Approximate values: calculated results with some random noise added.

The approximate r²SCAN data give the transition level above valence band (-1/-2) for an interstitial lithium atom adjacent to a calcium dopant on a hafnium site (Li_i–Ca_Hf) in monoclinic HfO2 (remark: at or just beyond a band edge in HSE06) as 4.92 eV.
Result for interstitial oxygen adjacent to a germanium dopant on a zirconium site (O_i–Ge_Zr) in m-ZrO2, approximate r²SCAN level, transition level above valence band (+2/+1): 0.1 eV.
Based on approximate r²SCAN, the transition level above valence band (+3/+2) for a titanium dopant on a hafnium site adjacent to a nitrogen dopant on an oxygen site (Ti_Hf–N_O) in HfSiO4 (I41/amd) is estimated at about -0.1 eV.
Within approximate PBE0, the transition level above valence band (+1/-1) for a nitrogen dopant on an oxygen site adjacent to a nitrogen dopant on an oxygen site (N_O–N_O) in InGaZnO4 (P2/m, compositionally ordered alloy) comes to 3.16 eV.
Within approximate r²SCAN, the transition level above valence band (-1/-2) for an oxygen divacancy (V_O–V_O) in alpha-quartz GeO2 (remark: at or just beyond a band edge in HSE06) comes to about 4.44 eV.
The table lists the approximate r²SCAN transition level above valence band (-1/-2) for a magnesium dopant on a silicon site adjacent to a boron dopant on a carbon site (Mg_Si–B_C) in 4H-SiC (P63mc) (remark: B_C–Mg_Si can rearrange into a lower defect) as about 0.80 eV.
In the case of Zr on Hf's site next to a vacancy of O in HfO2 (Pca21), the transition level above valence band (+1/0) from approximate r²SCAN is 2.7 eV.
